Machine-learning estimates, not calculations

- Pmn21 Ag3PS4(010) on P63mc ZnS(10-10): surrogate r2SCAN+rVV10 ideal work of separation (W_sep) 0.51 J/m^2
- cubic HfPdSn(100)/PbFCl-type CaHBr(001): surrogate r2SCAN+rVV10 ideal work of separation (W_sep) 0.44 J/m^2